{"compound": "orthorhombic Ag₂Eu", "space_group": "Imma", "method": "ML-DFT (r2SCAN)", "smallest eigenvalue of the unscreened plasma frequency tensor [eV]": 3.5}